Estimated by a model fitted to DFT

{"formula": "wurtzite GaN", "case": "substitutional Re on the Ga site as a nearest neighbour of the F_N substitutional defect", "xc": "surrogate HSE06", "remark": "shallow levels aren't counted", "+1/0 transition level relative to the CBM (downward) [eV]": 0.51}
{"formula": "3C-SiC", "sg": "F-43m", "case": "In on Si's site next to Pt on C's site", "xc": "ML-estimated HSE06", "remark": "shallow levels aren't counted", "transition level below conduction band (+1/0) [eV]": 0.96}
{"formula": "diamond-cubic Ge", "sg": "Fd-3m", "case": "Sn_Ge-Zn_Ge complex", "xc": "ML-predicted HSE06", "remark": "shallow levels aren't counted", "E_C − ε(-1/-2) [eV]": 0.57}
{"formula": "diamond", "case": "complex of Te replacing a C atom and a missing C atom", "xc": "ML-estimated HSE06", "remark": "shallow levels aren't counted", "depth of the +1/0 level below the CBM [eV]": 3.43}
{"formula": "Si-I", "case": "complex of the O interstitial and the vanadium interstitial", "xc": "estimated hybrid DFT (HSE06)", "remark": "shallow levels aren't counted", "donor ionization energy (+/0) [eV]": 0.04}
{"formula": "anatase TiO2", "case": "Cl on O's site next to a vacancy of Ti", "xc": "ML-predicted HSE06", "remark": "shallow levels aren't counted", "ε(-1/-3) measured down from the conduction band edge [eV]": 1.71}
{"formula": "bixbyite In2O3", "case": "nearest-neighbour configuration of the Be-on-In substitution and a vacancy left by a missing In atom", "xc": "surrogate HSE06", "remark": "shallow levels aren't counted", "transition level below conduction band (-1/-3) [eV]": 0.09}